Predictions of a model fitted to DFT for real and hypothetical materials (not simulated directly)

Calculations on the (101) surface plane of cadmium gallium aluminum sulfide (CdGaAlS4) in I-4 (from the bulk band edges) with ML-hybrid DFT (HSE06) yield a conduction band minimum below the vacuum level of 3.7 eV.

With ML-DFT (r2SCAN), we obtain for the (01-12) surface plane of rubidium lead molybdenum oxide (Rb2PbMo2O8) in R-3m (from the bulk band edges) a conduction band minimum below the vacuum level of 2.0 eV.

Calculations on the (111) surface plane of potassium hexafluoroantimonate(V) in Fm-3m (from the bulk band edges) with ML-hybrid DFT (HSE06) yield a conduction band minimum below the vacuum level of 3.1 eV.

With ML-DFT (r2SCAN), we obtain for the (110) surface plane of Ge3As4O12 in I-43d (from the bulk band edges) a conduction band minimum below the vacuum level of 2.8 eV.